Q: What does ML-HSE06 + spin-orbit coupling give for the HgMgSe (18.75% Hg)/In0.4375Al0.4375Ga0.125As0.8125Sb0.1875 heterojunction, pseudomorphic on In0.125Al0.875As(001) (remark: this method failed a lab check)?
A: The band offset CBM(In0.4375Al0.4375Ga0.125As0.8125Sb0.1875) − CBM(Hg0.1875Mg0.8125Se) is 0.18 eV.

Q: What does ML-r2SCAN give for a (1 1 6)-oriented Mg2OTe surface in I-42d?
A: The ionization potential is 5.16 eV.

Task: estimate the ML-r²SCAN+rVV10 result for K4Hg2PoSe in I41/amd.
Answer: bulk modulus 18.7 GPa

Q: What does an ML model of a learned potential give for amorphous Ge19As28Te41Se12?
A: The density ρ is 4.97 g/cm^3.

Task: estimate the ML-r²SCAN with hybrid band edges result for amorphous Dy0.6Ga0.4O1.5 on Ga2AsP (remark: a learned potential made the glass; this method failed a lab check; 4f levels left out).
Answer: conduction-band offset ΔEc (Dy0.6Ga0.4O1.5 relative to Ga2AsP) 0.86 eV

Q: What does ML-r²SCAN, from the Fermi surface give for Mn2Si in I4/mmm?
A: The average plasma frequency is 2.95 eV.

Task: estimate the ML-r²SCAN+rVV10 result for Sc2Te2S in P-1.
Answer: electron effective mass 0.72 m_0

Task: estimate the ML-r²SCAN with HSE06 band edges result for NbCrN on InAs(110) (remark: this method failed a lab check).
Answer: φBn -0.51 eV